Rough figures, taken from calculations and perturbed at random.

Checked the approximate r2SCAN+rVV10 with HSE06 band edges electron barrier height for monolayer MoSSe (S side down) on RuAl(110) (remark: this method failed a lab check: a barrier's change between two contacts, against spectra) and got 0.87 eV.
For a system consisting of Au migration by the interstitial mechanism in AlN (P63mc, wurtzite, charge +1), the approximate r2SCAN migration barrier ΔEm in all three dimensions (upper limit) is 1.02 eV.
The metastable (-1/0) level's depth below the conduction band minimum for Ge replacing Si complexed with Ge replacing Si (GeSi–GeSi) in β-silicon nitride (P6_3/m), according to approximate HSE06, is about 0.28 eV.
The approximate r2SCAN+rVV10 with HSE06 band edges prediction for the hole barrier height of monolayer MoSSe (Se side down) on NbSe2 (remark: this method failed a lab check: a barrier's change between two contacts, against spectra) is about -0.2 eV.
Going by approximate r2SCAN, the band offset shift (Al0.25Ga0.75As − GaAs) for bismuth substituted for arsenic at the interface of Al0.25Ga0.75As grown on GaAs(001) (1.56×10¹⁴ cm⁻²) should be about -0.02 eV.
For P on Si's site next to interstitial N in 4H-SiC (P63mc), the (0/+1) level relative to the valence band maximum expected from approximate HSE06 is about 1.37 eV.
Modelling hexagonal LiPd(10-10) grown on orthorhombic ZrTe5(010) with approximate r2SCAN+rVV10, one finds that the ideal work of separation is about 1.12 J/m².
Approximate HSE06 puts the (-2/-1) level's depth below the conduction band minimum for Re replacing W complexed with a W-site vacancy (ReW–VW) in 2H-tungsten disulfide (P6_3/mmc) at about 0.5 eV.
Density functional theory with approximate HSE06 puts the binding energy for Al_Zr^-1 + Sr_Zr^-2 → (Al_Zr-Sr_Zr)^-3 (energy released on pairing) for Al replacing Zr complexed with Sr replacing Zr (AlZr–SrZr) in monoclinic zirconia (P2_1/c) at about 0.08 eV.
